Output of a DFT surrogate for materials that may not exist:

| crystal | symmetry | case | functional | remark | result |
|---|---|---|---|---|---|
| Li2BiCoO4 | I-42m | - | ML-r2SCAN+U | - | distance to the next conduction band of its spin 0.22 eV |
| Al₂La₂O₇Sr | No. 139 | - | ML-r²SCAN | - | electron mass (along c) 1.29 m_e |
| ordered Na₆.₅Li₆.₅Zn₄N₇ | No. 2 | - | ML-r²SCAN | - | volume 12.1 Å³ per atom |
| GdInRu₄TaY₆ | No. 115 | - | ML-r²SCAN | - | interband ε2 (1.25 eV) 27.5 |
| Sm9Al3In3Ge9Au4 | C2/m | - | ML-r²SCAN | - | resistivity times mean free path along worst axis 60 ×10⁻¹⁶ Ω m² |
| Ba2Zn2Ga4CuF | P4/nmm | - | ML-r²SCAN | - | longitudinal sound speed 3.85 km/s |
| PPt₅Zr | No. 123 | - | ML-r²SCAN | - | predicted band gap with spin-orbit coupling 0.00 eV |
| OCu2Pt6 | Fmmm | - | ML-r²SCAN | - | spin polarisation of current 6 % |
| Pt₁₂Tm₃U | No. 123 | - | ML-r²SCAN | - | absorption of a small sphere in water (700 to 1350 nm) 3.77 μm²/μm³ |
| Ga₂Rh₄Sc₃ | No. 164 | - | ML-r²SCAN | - | elastic constant (C11) 243 GPa |
| Ba₂CoF₆ | No. 12 | - | ML-r2SCAN+U and HSE06 | - | strongest infrared line's intensity 395 km/mol |
| AsCu₃La₃Se₉V₄ | No. 11 | - | ML-r²SCAN | - | transverse sound speed 2.53 km/s |
| GeIn₄Sb | No. 11 | - | ML-r²SCAN | - | states at Fermi level with spin-orbit coupling 0.352 per eV per atom |
| MoO₆Te₂ | No. 14 | - | ML-r²SCAN | - | transverse sound speed 2.05 km/s |
| MnRh₂Sc₂ | No. 71 | - | ML-r²SCAN | - | resistivity times mean free path along best axis 12.8 ×10⁻¹⁶ Ω m² |
| Ca₂P₂PdPt₆Sr | No. 166 | - | ML-r²SCAN | - | Debye temperature 280 K |
| Ba₁₀La₂Nd₈Se₂₉Sn₂ | No. 114 | - | ML-r2SCAN and r2SCAN+rVV10 | - | refractive index 2.55 |
| CaPd₆Y₅ | No. 123 | - | ML-r²SCAN | - | cohesive energy 4.79 eV/atom |
| ordered Hg₀.₅Cd₀.₅Te | No. 160 | - | ML-r2SCAN+rVV10 and r2SCAN | - | largest longitudinal d 3.1 pC/N |
| CsMgNbO₄ | No. 216 | - | ML-r²SCAN | - | predicted gap slope with log volume -3.37 eV |
| CaO (burnt lime) | No. 225 | Mg-for-Ca substitution, under the most favorable growth conditions for the defect | ML-r2SCAN with HSE06 band edges | further charges may be stable | formation energy with Fermi level at valence band top (charge +2) 1.09 eV |
| AuCu₄Ni₃Zn | No. 47 | - | ML-r²SCAN | - | Poisson ratio 0.342 |
| CaNb₃Rh₆Zr₉ | No. 166 | - | ML-r²SCAN | - | reflectance (550 nm) 55.9 % |
| Lu₆Mo₁₀O₄₂SiV₈ | No. 123 | - | ML-r2SCAN+U+rVV10 | - | magnetisation 0.164 T |
| AuRu₃ | No. 194 | - | ML-r²SCAN | - | interband ε2 (1.25 eV) 62 |
| ZrCrS4 | P-3m1 | - | ML-r²SCAN | - | spin polarisation at Fermi level 96 % |
| Ti₆Ge₅(010) [Ibam] on top of SrTiO₃(100) [Pm3̄m] | - | - | ML-r2SCAN+rVV10 with HSE06 band edges | this method failed a lab check | hole barrier 3.14 eV |
| NaGaO₂ (sodium metagallate) | No. 9 | - | ML-r2SCAN+U | - | elastic constant (C12) 51 GPa |
| NiAu3 | Cmcm | - | ML-r²SCAN | - | formation energy with spin-orbit coupling 0.09 eV/atom |
| C₉H₈Cl₂O | No. 14 | at T = 300 K | ML-r2SCAN+rVV10 | - | lattice thermal diffusivity 0.85 mm²/s |
| NiRh₂Te₅ | No. 63 | - | ML-r2SCAN+rVV10 | - | reflectance (dip in reflectance) 47.1 % |
| Ga₂PTa | No. 26 | - | ML-r²SCAN | - | elastic constant (C33) 233 GPa |